Surrogate-model predictions

Q: What does ML-estimated DFT-HSE06 give for Te on C's site next to interstitial N in 4H-SiC [P63mc]?
A: The binding energy (positive if they attract) (Te_C(0) + N_i(-1) → Te_C–N_i(-1)) is 0.42 eV.